Estimated by a model fitted to DFT

With ML-HSE06, we obtain for a C atom occupying a Be site next to substitutional Y on the Be sublattice in wurtzite BeO a binding energy for C_Be(-2) + Y_Be(-1) → C_Be–Y_Be(-3) of 4.13 eV. Calculations on the Ca_Al-Te_O pair in α-Al2O3 with ML-estimated HSE06 (remark: shallow levels aren't counted) yield a (+5/+4) level measured from the valence band maximum of 0.26 eV. Calculations on Hf on the N site paired with a N vacancy in TaN (space group P-6m2) (WC-type) with ML-r2SCAN yield a kinetic barrier to long-range diffusion of 4.85 eV. Calculations on Ag on Zn's site next to Zr on Zn's site in sphalerite ZnSe with ML-HSE06 yield a binding energy for all-neutral constituents of 1.97 eV. With ML-estimated HSE06, we obtain for a nearest-neighbor pair of an extra, interstitial O atom and Hf in place of one Mg atom in rock-salt MgO a E_B (neutral) of 4.52 eV. Calculations on interstitial Cu next to interstitial Ni in ceria (CeO2) (space group Fm-3m) with surrogate HSE06 yield a binding energy of the complex formed via Cu_i(+2) + Ni_i(+2) → Cu_i–Ni_i(+4) of -0.21 eV. With surrogate HSE06, we obtain for copper substituting for gallium next to fluorine in place of one arsenic atom in zinc-blende GaAs an energy gain upon Cu_Ga(-2) + F_As(+2) → Cu_Ga–F_As(0) of 1.94 eV. Calculations on interstitial W carrying total charge 0 in CdTe (zinc-blende) with surrogate HSE06 yield a migration barrier of 1.06 eV. Calculations on Ti on Si's site next to interstitial Cr in 4H-SiC with ML-predicted HSE06 yield a binding energy (positive if they attract) (Ti_Si(0) + Cr_i(0) → Ti_Si–Cr_i(0)) of 1.13 eV. With surrogate r2SCAN, we obtain for vacancy-assisted Ge on C sites (with V_C) in TiC (space group Fm-3m) (rock-salt) a migration energy of 4.82 eV. Calculations on Ta interstitial with charge +3 in monoclinic ZrO2 with surrogate r2SCAN yield a rate-limiting migration barrier of 2.37 eV. Calculations on As migration by the interstitial mechanism in LiTaO3 (space group R3c) (rhombohedral, charge +3) with ML-HSE06 yield a migration barrier of 1.74 eV. With estimated HSE06, we obtain for substitutional Sn on the C site immediately neighbouring the Cl-on-C substitution in diamond (C) a defect-pair binding energy for Cl_C(+1) + Sn_C(0) → Cl_C–Sn_C(+1) of 0.87 eV. Calculations on a complex of substitutional F on the O sublattice and Se in place of one O atom in beta-Ga2O3 (space group C2/m) with surrogate HSE06 (remark: shallow levels aren't counted) yield a transition level above valence band (+3/+1) of 1.09 eV. With ML-HSE06, we obtain for interstitial Be with charge +2 in rhombohedral LaAlO3 a hopping barrier for long-range diffusion of 1.15 eV. Calculations on oxygen replacing a germanium atom beside beryllium in place of one silicon atom in zinc-blende SiGe (space group F-43m) (an ordered alloy) with ML-estimated HSE06 (remark: shallow levels aren't counted) yield a 0/-1 level, VBM-referenced of 0.94 eV.